Neural-network predictions for possibly hypothetical materials

the In0.1875Al0.125Ga0.6875As/AlxGa1−xAs (x = 0.6875) interface, (001) orientation, at the in-plane lattice constant of InAs was studied in ML-HSE06 + spin-orbit coupling (remark: this method failed a lab check), where its ΔE_v (first layer relative to the second layer) equals 0.24 eV. monolayer WSSe (Se side down) on ZrSiTe was studied in ML-r2SCAN+rVV10 with HSE06 band edges (remark: this method failed a lab check), where its Schottky barrier height for electrons equals 1.62 eV. Within ML-r2SCAN, the (112) surface of Sr2CoGaN (P4/mmm) is found to have a work function Φ of 2.66 eV. Within ML-r2SCAN, a Ta5Si3 contact to InAlAs2(110) is found to have an interface energy E_int of 1.49 J/m^2.